Estimated by a model fitted to DFT

orthorhombic GeSe (001)/orthorhombic YF3 (010) interface | estimated r²SCAN+rVV10 | work of separation: 0.23 J m⁻²
tetragonal WB (112)/cubic TiN (100) interface | estimated r²SCAN+rVV10 | work of separation: 2.61 J m⁻²
rhombohedral PdCoO2 (0001)/fcc Pt (110) interface | estimated r²SCAN+rVV10 | work of separation: 4.29 J m⁻²
MAX-phase Zr2InN (0001)/rhombohedral Bi (0001) interface | estimated r²SCAN+rVV10 | work of separation: 1.59 J m⁻²
tetragonal AgGaS2 (101)/monoclinic LaVO4 (011) interface | estimated r²SCAN+rVV10 | work of separation: 0.6 J m⁻²
cubic YPt3 (100)/bcc Mo (110) interface | estimated r²SCAN+rVV10 | work of separation: 5 J m⁻²
hexagonal CrSb (10-10)/cubic ZrN (100) interface | estimated r²SCAN+rVV10 | work of separation: 1.48 J m⁻²
hexagonal Zr5Al3C (10-10)/bcc Nb (100) interface | estimated r²SCAN+rVV10 | work of separation: 3.53 J m⁻²